Machine-learning estimates, not calculations

{"compound": "4H-SiC", "system": "pair made of a S substitutional on C and a Mg substitutional on Si", "method": "surrogate HSE", "remark": "shallow levels aren't counted", "E(+1/0) - E_VBM [eV]": 0.34}